Within ML-r2SCAN+rVV10 with HSE06 band edges, a film of Sn (100) on YAlO$_3$ (100) is found to have an n-type Schottky barrier of 3.18 eV. Within ML-r2SCAN+rVV10 with HSE06 band edges, a film of Cu (001) on Na$_2$O (111) is found to have an n-type Schottky barrier of 2.47 eV. Pt(111) on TiO2(100) (rutile structure) was studied in ML-r2SCAN+rVV10 with HSE06 band edges, where its n-type Schottky barrier equals 0.58 eV. a film of AgMg (110) on SrSnO$_3$ (001) was studied in ML-r2SCAN+rVV10 with HSE06 band edges, where its n-type Schottky barrier equals 0.02 eV. Pt(111) on LaGaO3(010) (orthorhombic perovskite structure) was studied in ML-r2SCAN+rVV10 with HSE06 band edges, where its n-type Schottky barrier equals 3.34 eV. a film of Au (111) on KBr (110) was studied in ML-r2SCAN+rVV10 with HSE06 band edges, where its n-type Schottky barrier equals 3.06 eV. Cu(111) on KBr(110) (rock salt structure) was studied in ML-r2SCAN+rVV10 with HSE06 band edges, where its n-type Schottky barrier equals 2.30 eV. a film of Mg (0001) on NaF (001) was studied in ML-r2SCAN+rVV10 with HSE06 band edges, where its n-type Schottky barrier equals 2.52 eV. a film of V (110) on SrF$_2$ (111) was studied in ML-r2SCAN+rVV10 with HSE06 band edges, where its n-type Schottky barrier equals 2.35 eV. Within ML-r2SCAN+rVV10 with HSE06 band edges, a film of CuPd (110) on Li$_2$CO$_3$ (001) is found to have an n-type Schottky barrier of 4.22 eV. Within ML-r2SCAN+rVV10 with HSE06 band edges, a film of Li (110) on CaZrO$_3$ (001) is found to have an n-type Schottky barrier of 0.73 eV. a film of CuPd (110) on KTaO$_3$ (110) was studied in ML-r2SCAN+rVV10 with HSE06 band edges, where its n-type Schottky barrier equals -0.05 eV. Within ML-r2SCAN+rVV10 with HSE06 band edges, a film of Cr (110) on ZnTiO$_3$ (0001) is found to have an n-type Schottky barrier of 1.04 eV. a film of Au (111) on WO$_3$ ($\bar{1}$01) was studied in ML-r2SCAN+rVV10 with HSE06 band edges, where its n-type Schottky barrier equals 0.15 eV. Within ML-r2SCAN+rVV10 with HSE06 band edges, Fe(110) on Sc2Si2O7(111) (thortveitite structure) is found to have an n-type Schottky barrier of 2.05 eV. a film of Rh (001) on ZnO (10$\bar{1}$0) was studied in ML-r2SCAN+rVV10 with HSE06 band edges, where its n-type Schottky barrier equals 0.44 eV.